Neural-network predictions for materials that may not exist (not first-principles results).

When orthorhombic CoGe2(201) grown on ε-GaSe(0001) is calculated with ML-r2SCAN+rVV10 (remark: this method failed a lab check), the W_sep is 0.3 J m-2.